Surrogate-model predictions

Si, vacancy-mediated Pd_Si (V_Si partner) with charge +1, diamond-cubic by ML-HSE06 → energy barrier for diffusion (excluding formation) 1.34 eV
hafnon, HfSiO4, interstitially diffusing P in charge state +3 by ML-estimated HSE06 → migration barrier 1.86 eV